Formula, Symmetry, Case, Theory, Remark, Result
Y₂O₄, "P3₁21, no. 152", -, ML-r2SCAN, -, static dielectric constant 12.8
W₂ZrO₈, "Pmn2₁, no. 31", "neutral zirconium vacancy (V_Zr), Zr-rich", ML-r2SCAN, -, formation energy 15.87 eV
AlZn₂AgTe₄, "P3₁21, no. 152", -, ML-r2SCAN+rVV10, -, mean lattice thermal conductivity with one isotope of each element at 300 K by the Boltzmann equation in r2SCAN 2.09 W/(m K)
"P21/m HfSe3(001) on Cc Cu2GeSe3(010), fit 2", -, -, ML-r2SCAN+rVV10, this method failed a lab check, work of separation 0.25 J/m²
"rhombohedral KYS₂(0001)/cubic gallium arsenide (110) heterostructure, lattice match 2", -, -, ML-r2SCAN+rVV10 with HSE06 band edges, -, valence offset (film less substrate) 0.95 eV
BiAu₂Sb (101) surface, "Pmmn, no. 59", -, ML-r2SCAN, -, work function 4.50 eV
VTiN₂, "P4/mmm, no. 123", -, ML-r2SCAN, -, predicted band gap 0.00 eV
amorphous Y44Si34Sr22 oxide, -, -, an ML model of a learned potential, -, density 4.20 g/cm³
In₂SrBaSe₅, "Pbca, no. 61", -, ML-G0W0 with spin-orbit coupling, -, predicted band gap 2.56 eV
non-crystalline La₀.₅Hf₀.₄₄Zr₀.₀₆O₁.₇₅, -, -, ML-r2SCAN with HSE06's shift, a learned potential made the glass; this method failed a lab check, predicted Tauc gap 5.36 eV
NiHoGe₂, "P4/nmm, no. 129", -, ML-r2SCAN, -, bulk modulus 109 GPa
V₂PdS₆ bilayer, -, -, ML-r2SCAN+rVV10, this method failed a lab check, work of separation 0.368 J/m²